{"compound": "Ir2Ti3Zr2S3O20", "space_group": "C2221", "system": "Al dopant on a Ti site", "method": "ML-HSE06", "remark": "further charges may be stable", "(+/0) donor level above the valence band [eV]": 0.21}
{"compound": "Al2Si2O7", "space_group": "C2/c", "system": "Ni dopant on an Al site", "method": "ML-HSE06", "remark": "further charges may be stable", "(+/0) donor level above the valence band [eV]": 0.34}